# Estimates from a network trained on simulations for materials that may not exist (not simulated directly)

ML-DFT (r2SCAN) gives Ta5WCrC5 (space group I4mm) an estimated energy band gap of 0.00 eV.
ML-r2SCAN with HSE06 band edges gives a magnesium dopant on an aluminum site (Mg_{Al}) in ordered ScGa0.5Al0.5Te3 (space group Pmn21) (in the growth that favours it most) (remark: further charges may be stable) a defect formation enthalpy with the Fermi energy at midgap of 0.26 eV.
an ML model of a learned potential predicts that glassy As21S47Se32 has a mass density of 3.20 g/cc.
ML-r2SCAN+rVV10 gives a cubic ZrC(100)/trigonal Ge2Sb2Te5(0001) junction (remark: this method failed a lab check) an interfacial work of separation of 0.55 J/m^2.
ML-r2SCAN+rVV10 predicts that Au(001) in contact with ScN(001) (remark: this method failed a lab check) has an interfacial work of separation of 1.43 J/m^2.
ML-r2SCAN+rVV10 with HSE06 band edges predicts that tetragonal Sr3SiO5(100) on monoclinic V2O5(001) has a valence band discontinuity ΔEv (positive if higher in the film) of 1.85 eV.
ML-hybrid DFT (HSE06) predicts that ordered ThZr1.2Ti0.8F12 (space group C2/m) has a high-frequency dielectric constant ε∞ of 2.40.
ML-r2SCAN+rVV10 with HSE06 band edges predicts that Ag(111) in contact with La-ended La2SiO5(010) has a Schottky barrier height for electrons of 2.65 eV.
ML-r2SCAN+rVV10 with HSE06 band edges predicts that P-3m1 HfS2(0001) on P-3m1 SnSe2(0001) has a valence band discontinuity ΔEv (positive if higher in the film) of -0.38 eV.
ML-r2SCAN+rVV10 gives C12H10Zn2Cu4O10 (space group P21/c) an electron effective mass of 13.8 m0.
ML-r2SCAN+rVV10 with HSE06 band edges gives a tetragonal IrO2(100) contact on tetragonal MgSb2O6(100) (remark: this method failed a lab check) a Schottky barrier height for electrons of 0.52 eV.
ML-RPBE gives the (110) surface of Sc2Co5CuB2 (space group P4/mbm) an energy of carbon adsorption with the revised Perdew–Burke–Ernzerhof (RPBE) functional of 0.82 eV.